Estimates for ideal, clean interfaces

Formula; Theory; Remark; Result
Ta2C (0001) [P-3m1]/CdGeAs2 (110) [I-42d]; ML-estimated r²SCAN+rVV10; this method failed a lab check: work of separation; work of interfacial separation 3.14 J/m²
TbZn (111) [Pm-3m]/GaSe (0001) [P-6m2]; ML-estimated r²SCAN+rVV10; this method failed a lab check: work of separation; work of interfacial separation 1.84 J/m²
Ir (110) [Fm-3m]/ZrGeTe4 (010) [Cmc21]; ML-estimated r²SCAN+rVV10; this method failed a lab check: work of separation; work of interfacial separation 2.34 J/m²
NiGe (101) [Pnma]/NiAl (111) [Pm-3m]; ML-estimated r²SCAN+rVV10; -; work of interfacial separation 3.37 J/m²
Sr3SnO (110) [Pm-3m]/ScGe (111) [Cmcm]; ML-estimated r²SCAN+rVV10; -; work of interfacial separation 0.91 J/m²
C2/c Nb2O5(100) on Immm RbO(011); ML-estimated r²SCAN+rVV10; -; work of interfacial separation 0.55 J/m²
LaCuOS (102) [P4/nmm]/ZnF2 (100) [P42/mnm]; ML-estimated r²SCAN+rVV10; -; work of interfacial separation 0.85 J/m²
Bi (0001) [R-3m]/La2GeI2 (0001) [R-3m]; ML-estimated r²SCAN+rVV10; this method failed a lab check: work of separation; work of interfacial separation 0.29 J/m²
Cu2CdSnTe4 (001) [I-42m]/Ba3TiS5 (001) [I4/mcm]; ML-estimated r²SCAN+rVV10; -; work of interfacial separation 0.72 J/m²
Co2AlSi2 (0001) [P-3m1]/OsSb2 (010) [Pnnm]; ML-estimated r²SCAN+rVV10; this method failed a lab check: work of separation; work of interfacial separation 1.81 J/m²
Ga2O3 (0001) [R-3c]/ZnTe (111)A [F-43m]; ML-estimated r²SCAN+rVV10; -; work of interfacial separation 0.61 J/m²
Mo2N (001) [I41/amd]/NiS (02-21) [R3m]; ML-estimated r²SCAN+rVV10; -; work of interfacial separation 2.51 J/m²
Y (0001)/spinel-type MgGa2O4 (001) interface; ML-estimated r²SCAN+rVV10; this method failed a lab check: a work of adhesion's change between two substrates; work of separation (WoS) 2.06 J/m²
PrMg (111) [Pm-3m]/Ni3S2 (10-11) [R32]; ML-estimated r²SCAN+rVV10; -; work of interfacial separation 2.87 J/m²
Fm-3m VN(100) on Fm-3m ZrN(100); ML-estimated r²SCAN+rVV10; -; work of interfacial separation 1.82 J/m²
Re (0001)/SiO2 (110) (rutile type) interface; ML-estimated r²SCAN+rVV10; this method failed a lab check: a work of adhesion's change between two substrates; work of separation (WoS) 1.22 J/m²
Zr3Si (110) [P42/n]/PrCd (100) [Pm-3m]; ML-estimated r²SCAN+rVV10; -; work of interfacial separation 2.62 J/m²
CuBS2 (110) [I-42d]/RbAlF4 (100) [P4/mbm]; ML-estimated r²SCAN+rVV10; -; work of interfacial separation 0.27 J/m²
ThNi2 (10-11) [P6/mmm]/Co (10-10) [P63/mmc]; ML-estimated r²SCAN+rVV10; -; work of interfacial separation 3.56 J/m²
TaAs2 (20-1) [C2/m]/Cu3Sn (001) [Pmmn]; ML-estimated r²SCAN+rVV10; -; work of interfacial separation 1.63 J/m²
WC (10-10) [P-6m2]/ZrSi2 (010) [Cmcm]; ML-estimated r²SCAN+rVV10; -; work of interfacial separation 4.04 J/m²
MnO2 (100) [P42/mnm]/GeTe (100) [Fm-3m]; ML-estimated r²SCAN+rVV10; -; work of interfacial separation 0.9 J/m²
Pm-3m YMg(100) on Pm-3n Nb3Ge(111); ML-estimated r²SCAN+rVV10; -; work of interfacial separation 2.83 J/m²
Rh (001)/CrB-type TaB (101) interface; ML-estimated r²SCAN+rVV10; this method has passed no lab check, and failed one on pairs that react; work of separation (WoS) 5.21 J/m²